Machine-learning estimates (not calculations):

[ML-r²SCAN] cubic ScMgAuIn [No. 216]: longitudinal speed of sound = 3.9 km s⁻¹
[ML-r²SCAN] hexagonal Zr3Co2RuAl3 [No. 189]: longitudinal speed of sound = 5.9 km s⁻¹
[ML-r²SCAN] tetragonal LaZnPS [No. 129]: longitudinal speed of sound = 4.9 km s⁻¹
[ML-r²SCAN] triclinic Mg2Sc21Pd10Pt2 [No. 1]: longitudinal speed of sound = 4.6 km s⁻¹
[ML-r²SCAN] monoclinic Ga5O7 [No. 7]: longitudinal speed of sound = 6.3 km s⁻¹
[ML-r²SCAN] tetragonal PrCuSbO [No. 129]: longitudinal speed of sound = 4.1 km s⁻¹
[ML-r²SCAN] orthorhombic V4In3 [No. 71]: longitudinal speed of sound = 4.8 km s⁻¹
[ML-r²SCAN] tetragonal CrNbPt6 [No. 123]: longitudinal speed of sound = 4.6 km s⁻¹
[ML-r²SCAN] Ca3Y2Ge4 [C2/m]: longitudinal speed of sound = 4.8 km s⁻¹
[ML-r²SCAN] orthorhombic Mn4Nb3CoPd [No. 67]: longitudinal speed of sound = 5.2 km s⁻¹
[ML-r2SCAN+U] trigonal CuMgAlF6 [No. 163]: longitudinal speed of sound = 5.1 km s⁻¹
[ML-r²SCAN] monoclinic Os3Sn [No. 12]: longitudinal speed of sound = 4.9 km s⁻¹
[ML-r²SCAN] monoclinic La6Lu2BeCdTe14 [No. 12]: longitudinal speed of sound = 3.2 km s⁻¹
[ML-r²SCAN] rhombohedral GdZn2Ni6Sn [No. 160]: longitudinal speed of sound = 4.8 km s⁻¹
[ML-r2SCAN+rVV10] orthorhombic Y4Bi3Se [No. 65]: longitudinal speed of sound = 4.0 km s⁻¹
[ML-r²SCAN] orthorhombic Ta3V2B6 [No. 65]: longitudinal speed of sound = 7.6 km s⁻¹
[ML-r²SCAN] orthorhombic Ta3Rh2Ni3 [No. 71]: longitudinal speed of sound = 5.0 km s⁻¹
[ML-r²SCAN] rhombohedral Hf5TaV6C6N2 [No. 166]: longitudinal speed of sound = 6.5 km s⁻¹
[ML-r²SCAN] tetragonal V2InZn3 [No. 123]: longitudinal speed of sound = 4.8 km s⁻¹
[ML-r²SCAN] Y2Te8Pd4Au3 [P4mm]: longitudinal speed of sound = 3.3 km s⁻¹
[ML-r²SCAN] tetragonal Pd5AlSe2 [No. 139]: longitudinal speed of sound = 3.4 km s⁻¹
[ML-r²SCAN] rhombohedral Ca3Al12Fe3Ir [No. 166]: longitudinal speed of sound = 6.3 km s⁻¹
[ML-r²SCAN] rhombohedral GeAlF6 [No. 148]: longitudinal speed of sound = 4.6 km s⁻¹
[ML-r2SCAN+rVV10] GaBSe3 [C2/m]: longitudinal speed of sound = 3.6 km s⁻¹
[ML-r²SCAN] monoclinic Pd3Ge2Ga2 [No. 12]: longitudinal speed of sound = 4.3 km s⁻¹
[ML-r2SCAN+rVV10] monoclinic PdZr2Se6 [No. 12]: longitudinal speed of sound = 3.2 km s⁻¹
[ML-r²SCAN] Ca2MnSb4Ir4Rh8 [C2/m]: longitudinal speed of sound = 4.8 km s⁻¹
[ML-r²SCAN] tetragonal Ti2AlSn [No. 123]: longitudinal speed of sound = 5.9 km s⁻¹
[ML-r²SCAN] Sc3La3FeAs2 [P-62m]: longitudinal speed of sound = 4.4 km s⁻¹
[ML-r2SCAN+rVV10] monoclinic Ba2NAs [No. 8]: longitudinal speed of sound = 3.1 km s⁻¹
[ML-r²SCAN] V2Sb7 [P-3m1]: longitudinal speed of sound = 4.1 km s⁻¹
[ML-r²SCAN] hexagonal Tb12Re5C15 [No. 189]: longitudinal speed of sound = 4.9 km s⁻¹